A fitted model's guesses for known or invented materials (not calculations):

| Formula | Space group | Case | Theory | Result |
|---|---|---|---|---|
| LaDyTe3O9 | Pnma | - | ML-r²SCAN | ΔE_f -2.2 eV atom⁻¹ |
| ScTi2Se4(010) | C2/m | - | ML-r2SCAN+D4 | specific surface energy 0.7 J/m^2 |
| single-layer WSi2N4 contacted by Pt(111) | - | - | ML-r2SCAN+rVV10 | W_ad (unrelaxed) 0.6 J/m^2 |
| Ti9C8As2 | P-3m1 | (0001) surface | ML-r²SCAN | work function φ 5.6 eV |